# Surrogate-model predictions for possibly hypothetical materials (not calculations)

Crystal & Theory & Remark & Schottky barrier height for electrons [eV] \\
\hline
face-centered cubic Ag (110)/monoclinic ScNbO4 (010) contact, coincidence cell 4 & ML-r²SCAN+rVV10 with HSE06 band edges & this method failed a lab check & 0.97 \\